Formula & Method & Remark & Formation energy [eV atom⁻¹] \\
\hline
amorphous Co53Al27Y15Si5 & ML-r2SCAN & a learned potential made the glass & -0.18 \\
amorphous lead aluminum lanthanum oxide (Al/(Pb+Al+La) = 0.33, La/(Pb+Al+La) = 0.24) & ML-r2SCAN+rVV10 & a learned potential made the glass & -2.57 \\
amorphous Co36Ti29P19Fe16 & ML-r2SCAN & a learned potential made the glass & -0.42 \\
amorphous Y-P (14 at.% P, balance Y) & ML-r2SCAN & a learned potential made the glass & -0.33 \\
amorphous Ga57In20Sn15W8 oxide & ML-r2SCAN+rVV10 & a learned potential made the glass & -1.94 \\
amorphous tantalum zirconium tungsten oxide (Zr/(Ta+Zr+W) = 0.15, W/(Ta+Zr+W) = 0.12) & ML-r2SCAN+rVV10 & a learned potential made the glass & -3.00 \\
amorphous Te-Ge-Si (31 at.% Ge and 15 at.% Si, balance Te) & ML-r2SCAN+rVV10 & a learned potential made the glass & 0.04 \\
amorphous Al$_{3}$SiB & ML-r2SCAN & a learned potential made the glass & 0.12 \\
amorphous Te-Se-Ge (25 at.% Se and 18 at.% Ge, balance Te) & ML-r2SCAN+rVV10 & a learned potential made the glass & 0.00 \\
amorphous Te-Se-As (29 at.% Se and 23 at.% As, balance Te) & ML-r2SCAN+rVV10 & a learned potential made the glass & 0.07 \\
amorphous BSiLaON (15.5 at.% B, 13.9 at.% Si, 9.3 at.% La, 54 at.% O and 7.4 at.% N) & ML-r2SCAN+rVV10 & a learned potential made the glass & -2.79 \\
amorphous SiHfON (25.9 at.% Si, 11.1 at.% Hf, 40.9 at.% O and 22 at.% N) & ML-r2SCAN+rVV10 & a learned potential made the glass & -2.42 \\
amorphous B$_{3}$N (mass density 2.795 g cm⁻³) & ML-r2SCAN+rVV10 & a learned potential made the glass & -0.29 \\
amorphous Hf64Zr36 oxynitride with 15% N & ML-r2SCAN+rVV10 & a learned potential made the glass & -3.38 \\
amorphous Fe-Mg-P (19 at.% Mg and 17 at.% P, balance Fe) & ML-r2SCAN & a learned potential made the glass & -0.12 \\
amorphous Sn30Mg28In26Si16 oxide & ML-r2SCAN+rVV10 & a learned potential made the glass & -2.25 \\
amorphous Hf47Si43Al10 oxide & ML-r2SCAN+rVV10 & a learned potential made the glass & -3.31 \\
amorphous Mo-H (44 at.% H, balance Mo, mass density 2.380 g cm⁻³) & ML-r2SCAN+rVV10 & a learned potential made the glass & 0.24 \\
amorphous Zr-B-Ga-C (25 at.% B, 11 at.% Ga and 7 at.% C, balance Zr) & ML-r2SCAN & a learned potential made the glass & -0.37 \\
amorphous As77Zr15B8 oxide & ML-r2SCAN+rVV10 & a learned potential made the glass & -1.90 \\
amorphous Mg-Ta-Ni (30 at.% Ta and 7 at.% Ni, balance Mg) & ML-r2SCAN & a learned potential made the glass & 0.18 \\
amorphous B$_{0.787}$C$_{0.213}$:H (39 at.% H, mass density 1.921 g cm⁻³) & ML-r2SCAN+rVV10 & a learned potential made the glass & 0.12 \\
amorphous Zr-Si-O (cation ratio Zr:Si = 56:44) & ML-r2SCAN+rVV10 & a learned potential made the glass & -3.32 \\
amorphous S-Te-Ga (33 at.% Te and 15 at.% Ga, balance S) & ML-r2SCAN+rVV10 & a learned potential made the glass & -0.22 \\
amorphous La-F-O (17 at.% F and 13 at.% O, balance La, mass density 2.255 g cm⁻³) & ML-r2SCAN+rVV10 & a learned potential made the glass & -1.44 \\
amorphous La58Ta42 oxide & ML-r2SCAN+rVV10 & a learned potential made the glass & -3.51 \\
amorphous Al-Sc-O (cation ratio Al:Sc = 53:47) & ML-r2SCAN+rVV10 & a learned potential made the glass & -3.50 \\
amorphous Se-Si-As (23 at.% Si and 19 at.% As, balance Se) & ML-r2SCAN+rVV10 & a learned potential made the glass & -0.26 \\
amorphous Ta58Hf27B15 & ML-r2SCAN & a learned potential made the glass & -0.01 \\
amorphous hafnium phosphorus silicon oxide (P/(Hf+P+Si) = 0.37, Si/(Hf+P+Si) = 0.03) & ML-r2SCAN+rVV10 & a learned potential made the glass & -3.22 \\
amorphous Mo-P-Hf (31 at.% P and 12 at.% Hf, balance Mo) & ML-r2SCAN & a learned potential made the glass & -0.35 \\
amorphous tantalum bismuth titanium hafnium oxide (Bi/(Ta+Bi+Ti+Hf) = 0.28, Ti/(Ta+Bi+Ti+Hf) = 0.07, Hf/(Ta+Bi+Ti+Hf) = 0.06) & ML-r2SCAN+rVV10 & a learned potential made the glass & -2.73 \\